Estimates from a network trained on simulations for known or invented materials.

β-AlGa₀.₅In₀.₅O₃/β-Ga₁.₇₅In₀.₂₅O₃ heterojunction, strained to β-AlIn₀.₂₅Ga₀.₇₅O₃ (001) | an ML model of a dielectric-dependent hybrid+SOC (remark: this method failed a lab check) | valence-band edge of β-AlIn₀.₅Ga₀.₅O₃ above that of β-In₀.₂₅Ga₁.₇₅O₃ 0.0 eV
LaLu₀.₂₅Al₀.₇₅O₃/Bi₀.₅Y₀.₅GaO₃ heterojunction, strained to NaNbO₃ (001) | an ML model of a dielectric-dependent hybrid+SOC (remark: this method failed a lab check) | valence-band edge of LaAl₀.₇₅Lu₀.₂₅O₃ above that of Y₀.₅Bi₀.₅GaO₃ -0.7 eV
AgNbO₃/CaSn₀.₂₅Zr₀.₇₅O₃ heterojunction, strained to Ba₀.₅Pb₀.₅HfO₃ (001) | an ML model of a dielectric-dependent hybrid+SOC (remark: this method failed a lab check) | valence-band edge of AgNbO₃ above that of CaZr₀.₇₅Sn₀.₂₅O₃ 1.3 eV
LaGaO₃/BaTiO₃ heterojunction, strained to Ca₀.₅Pb₀.₅Zr₀.₅Ge₀.₅O₃ (001) | an ML model of a dielectric-dependent hybrid+SOC (remark: this method failed a lab check) | valence-band edge of LaGaO₃ above that of BaTiO₃ -0.3 eV
β-Ga₁.₂₅Al₀.₇₅O₃/β-Al₁.₂₅In₀.₂₅Ga₀.₅O₃ heterojunction, strained to β-Al₁.₂₅In₀.₅Ga₀.₂₅O₃ (−201) | an ML model of a dielectric-dependent hybrid+SOC (remark: this method failed a lab check) | valence-band edge of β-Al₀.₇₅Ga₁.₂₅O₃ above that of β-Al₁.₂₅In₀.₂₅Ga₀.₅O₃ 0.0 eV
KNbO₃/SrHfO₃ heterojunction, strained to KTa₀.₂₅Nb₀.₇₅O₃ (001) | an ML model of a dielectric-dependent hybrid+SOC (remark: this method failed a lab check) | valence-band edge of KNbO₃ above that of SrHfO₃ 0.4 eV
BiSc₀.₂₅Al₀.₇₅O₃/PbTiO₃ heterojunction, strained to AgTaO₃ (001) | an ML model of a dielectric-dependent hybrid+SOC (remark: this method failed a lab check) | valence-band edge of BiAl₀.₇₅Sc₀.₂₅O₃ above that of PbTiO₃ -0.4 eV
PbTi₀.₇₅Sn₀.₂₅O₃/KNb₀.₅Ta₀.₅O₃ heterojunction, strained to K₀.₅Na₀.₅TaO₃ (001) | an ML model of a dielectric-dependent hybrid+SOC (remark: this method failed a lab check) | valence-band edge of PbSn₀.₂₅Ti₀.₇₅O₃ above that of KTa₀.₅Nb₀.₅O₃ 1.0 eV
AgNbO3/K0.5Na0.5SbO3 on Ba0.5Pb0.5TiO3(001) | an ML model of a dielectric-dependent hybrid+SOC (remark: this method failed a lab check) | valence-band edge of AgNbO₃ above that of K₀.₅Na₀.₅SbO₃ 1.2 eV
Pb₀.₅Sr₀.₅TiO₃/LaSc₀.₂₅Al₀.₇₅O₃ heterojunction, strained to SrTiO₃ (001) | an ML model of a dielectric-dependent hybrid+SOC (remark: this method failed a lab check) | valence-band edge of Sr₀.₅Pb₀.₅TiO₃ above that of LaAl₀.₇₅Sc₀.₂₅O₃ 1.2 eV
β-AlGa₀.₇₅In₀.₂₅O₃/β-Ga₂O₃ heterojunction, strained to β-Al₁.₂₅In₀.₂₅Ga₀.₅O₃ (−201) | an ML model of a dielectric-dependent hybrid+SOC (remark: this method failed a lab check) | valence-band edge of β-AlIn₀.₂₅Ga₀.₇₅O₃ above that of β-Ga₂O₃ 0.0 eV
Y₀.₅Bi₀.₅Sc₀.₇₅Lu₀.₂₅O₃/KNbO₃ heterojunction, strained to Ca₀.₅Pb₀.₅HfO₃ (001) | an ML model of a dielectric-dependent hybrid+SOC (remark: this method failed a lab check) | valence-band edge of Y₀.₅Bi₀.₅Sc₀.₇₅Lu₀.₂₅O₃ above that of KNbO₃ 0.7 eV